Provenance: each value below was estimated by a machine-learned model emulating the named method, and none was calculated or measured. Some random noise has been added.

Within ML-estimated r2SCAN, the interface segregation energy (referenced to the dopant inside the semiconductor, negative if the best interface site attracts it) for amorphous Al2Ti2O7 on Si(001) with interstitial O at the interface (remark: an idealized interface; a learned potential made the glass) comes to -0.93 eV.
The ML-estimated r2SCAN result for the best-site segregation energy (interface minus semiconductor interior) of the Zn_i defect at the interface that Ge(001) forms with Ti (hcp) (remark: an idealized interface) is -2.7 eV.
The short answer is that the ML-estimated r2SCAN interfacial segregation energy (energy at the preferred interface site, taking the semiconductor interior as zero) for Ni5Ga3 on Si(111) with the Ag_i defect at the interface (remark: an idealized interface) is -2.6 eV.
Note that the ML-estimated r2SCAN dopant segregation energy (positive if the dopant prefers the semiconductor interior to every interface site) for one C atom in place of a host Si atom at the interface that Si(111) forms with Pd5In3 (relaxed from COD 1539292) (remark: an idealized interface) is -0.6 eV.
